Estimated by a model fitted to DFT

HfO2 (Pca21), Ti atom occupying a Hf site beside Mo replacing a Hf atom
functional: estimated HSE06
remark: shallow levels aren't counted
distance of the +3/+2 level below the conduction band: 5.85 eV

4H-SiC (P63mc), single Si atom replacing C as a nearest neighbour of Mg substituting for Si
functional: ML-predicted HSE06
remark: shallow levels aren't counted
transition level above valence band (+3/+2): 0.17 eV